| Compound | Symmetry | Theory | Remark | Result |
|---|---|---|---|---|
| amorphous 87Ga₂O₃–13Sc₂O₃ (mol%) | - | ML-r2SCAN meta-GGA | a learned potential made the glass | formation energy -2.40 eV/atom |
| TiTeS | P3m1, No. 156 | ML-r2SCAN+rVV10 | - | bulk modulus 33.2 GPa |
| Hf₃GeGa₅ | R3̄m, No. 166 | ML-r2SCAN meta-GGA | - | bulk modulus 119 GPa |
| Fm-3m Cu(111) on P63/mmc Hf(0001) | - | ML-r2SCAN+rVV10 | this method failed a lab check | work of separation 3.95 J/m² |